Output of a DFT surrogate (not first-principles results)

Within ML-r²SCAN, Li₂Mg₃Mo₄Pt₃O₂₂ (space group R3m) is found to have a bulk modulus of 79 GPa.